Formula	Space group	Functional	Remark	Result
Ti7Sb8O	P4/mmm, No. 123	ML-HSE06	-	predicted bandgap energy 0.00 eV
trigonal TiTe2(0001) deposited on fcc Ni(111)	-	ML-r2SCAN+rVV10	this method failed a lab check	ideal work of separation (W_sep) 1.53 J m⁻²
crystalline Ta3TiN4 in contact with a-ZrO2, with 4.5 O/nm² at the interface	-	ML-r2SCAN	a learned potential made the glass	unrelaxed interfacial separation energy per unit area 4.87 J m⁻²
amorphous Se45Si32S23	-	ML-r2SCAN+D3	a learned potential made the glass	predicted electronic gap not counting tail states 2.57 eV
Rh(111)/YTaO4(010)	-	ML-r2SCAN+rVV10 with HSE06 band edges	-	n-type SBH 1.51 eV
Cmme Pb2OClF(001) on R3c ZnSnO3(11-20)	-	ML-r2SCAN+rVV10	this method failed a lab check	ideal work of separation (W_sep) 1.11 J m⁻²
Ta4ZnC2As	P-6m2, No. 187	ML-r2SCAN	-	predicted bandgap energy 0.00 eV
WGe2/Si(111), with Li segregation	-	ML-r2SCAN	-	interface energy 0.85 J m⁻²